Estimated by a model fitted to DFT

Crystal	Symmetry	System	Theory	Remark	Result
ceria (CeO2)	Fm-3m	Al on Ce's site next to Cd on Ce's site	surrogate hybrid DFT (HSE06)	-	pairing energy (energy released on pairing) for Fermi energy at mid-gap 0.2 eV
rocksalt magnesia	-	(V_Mg–V_Mg) defect complex	surrogate hybrid DFT (HSE06)	shallow levels aren't counted	(3-/4-) transition level above the valence band 2.49 eV
bixbyite indium sesquioxide	Ia3̄	(Ta_In–Y_In) defect complex	ML-hybrid DFT (HSE06)	-	pairing energy (energy released on pairing) for Ta_In•• + Y_In× → (Ta_In–Y_In)•• 0.12 eV
tetragonal strontium titanium oxide	I4/mcm	(C_Ti–Mg_Ti) defect complex	ML-estimated hybrid DFT (HSE06)	shallow levels aren't counted	(0/2-) transition level above the valence band 0.92 eV
zinc-blende InP	F-43m	Cl on P's site next to Si on P's site	estimated hybrid DFT (HSE06)	-	pairing energy (energy released on pairing) for Fermi energy at mid-gap 0.55 eV
zincblende zinc(II) sulfide	-	(Hf_Zn–Re_Zn) defect complex	ML-hybrid DFT (HSE06)	-	pairing energy (energy released on pairing) for Hf_Zn•• + Re_Zn× → (Hf_Zn–Re_Zn)•• 0.3 eV
monoclinic IGZO (InGaZnO₄)	P2/m	(Ca_In–Kᵢ) defect complex, an ordered alloy	surrogate hybrid DFT (HSE06)	shallow levels aren't counted	(+/0) donor level above the valence band 0.15 eV
zincblende gallium(III) arsenide	-	(Si_Ga–W_Ga) defect complex	ML-hybrid DFT (HSE06)	-	pairing energy (energy released on pairing) for Fermi energy at mid-gap -0.19 eV
α-quartz SiO2	P3221	Nb on Si's site next to interstitial Cr	ML-estimated hybrid DFT (HSE06)	shallow levels aren't counted	(2+/+) double donor level above the valence band 2.86 eV
4H-silicon carbide	-	(Al_Si–Naᵢ) defect complex	ML-hybrid DFT (HSE06)	-	pairing energy (energy released on pairing) for neutral pair from neutral constituents 3.61 eV
2H-tungsten disulphide	-	(C_S–P_W) defect complex	estimated hybrid DFT (HSE06)	-	pairing energy (energy released on pairing) for Fermi energy at the conduction band edge -0.62 eV
c-boron nitride	-	(Li_B–Niᵢ) defect complex	ML-estimated hybrid DFT (HSE06)	-	pairing energy (energy released on pairing) for Fermi energy at the valence band edge 1.94 eV
monoclinic zirconium oxide	P2₁/c	Sc-on-Zr substitution neighboring a vanadium interstitial defect	estimated hybrid DFT (HSE06)	shallow levels aren't counted	(+/0) donor level above the valence band 3.46 eV
zincblende SiGe	-	(Liᵢ–Naᵢ) defect complex, an ordered alloy	ML-estimated hybrid DFT (HSE06)	-	pairing energy (energy released on pairing) for Liᵢ• + Naᵢ• + 2 e⁻ → (Liᵢ–Naᵢ)× 0.13 eV
monoclinic hafnium dioxide	-	(Sr_Hf–Crᵢ) defect complex	ML-hybrid DFT (HSE06)	shallow levels aren't counted	(0/-) acceptor level below the conduction band 2.39 eV
CaF2	Fm-3m	Cl on F's site next to interstitial F	ML-hybrid DFT (HSE06)	-	pairing energy (energy released on pairing) for Cl_F•• + Fᵢ× → (Cl_F–Fᵢ)•• 1.82 eV
hexagonal gallium(III) nitride	-	(Al_Ga–Ta_Ga) defect complex	ML-predicted hybrid DFT (HSE06)	-	pairing energy (energy released on pairing) for Al_Ga× + Ta_Ga•• → (Al_Ga–Ta_Ga)•• 0 eV
C	Fd-3m	Ag migration by the vacancy mechanism, diamond-cubic, on C's site, paired with a vacancy of C, charge -1	ML-predicted DFT (r2SCAN)	-	migration barrier 9.61 eV
α-quartz GeO2	P3121	B on Ge's site next to Ga on Ge's site	ML-estimated hybrid DFT (HSE06)	shallow levels aren't counted	(+/0) donor level above the valence band 0.63 eV
diamond-cubic silicon	-	diffusion of Si-site Y via Si vacancies, q = +1	ML-predicted hybrid DFT (HSE06)	-	migration barrier 2.4 eV
anatase (titania)	-	(W_Ti–Fᵢ) defect complex	surrogate hybrid DFT (HSE06)	-	pairing energy (energy released on pairing) for Fermi level at the host's own trapped hole's level -0.23 eV
monoclinic HZO (HfZrO₄)	Pc	(Lu_Hf–V_O) defect complex, an ordered alloy	ML-estimated hybrid DFT (HSE06)	-	pairing energy (energy released on pairing) for Fermi energy at the conduction band edge -0.21 eV
zincblende gallium antimonide	F4̄3m	Ti-on-Ga substitution neighboring a vanadium interstitial defect	surrogate hybrid DFT (HSE06)	-	pairing energy (energy released on pairing) for neutral pair from neutral constituents 0.33 eV
hexagonal lanthanum(III) oxide	P3̄m1	(F_O–Sn_La) defect complex	estimated hybrid DFT (HSE06)	-	pairing energy (energy released on pairing) for F_O′ + Sn_La′′′ → (F_O–Sn_La)′′′′ 0.85 eV